Calculated results with some random noise added

Crystal; Symmetry; Case; Theory; Remark; Result
bixbyite In2O3; Ia-3; Zn at an In site next to Zn substituting for In; approximate HSE06; the host may rearrange around Zn_In–Zn_In(+1); +1/0 level relative to the VBM 0.99 eV
monoclinic HfO2; -; Ba_Hf-C_O complex; approximate HSE06; "Ba_Hf–C_O(-2) has rearranged away from the named sites; the host may rearrange around Ba_Hf–C_O(-2)"; ε(-2/-4) above the valence band maximum 5.35 eV
alpha-Al2O3; R-3c; C substituting for Al and Si substituting for Al on neighbouring sites; approximate HSE06; "C_Al–Si_Al(-3) has rearranged away from the named sites; the host may rearrange around C_Al–Si_Al(-3); C_Al–Si_Al(-4) can rearrange into a lower defect; C_Al–Si_Al(-4) has rearranged away from the named sites; the host may rearrange around C_Al–Si_Al(-4); C_Al–Si_Al(-4) may not be converged"; thermodynamic charge transition level (-3/-4) from the valence band 7.28 eV